Approximate values from a learned model for real and hypothetical materials (not simulated directly)

ML-r²SCAN+rVV10 run on C₁₂H₃₈B₄Pa₂O₆ (P1̄, no. 2) finished: longitudinal sound speed = 3.0 km/s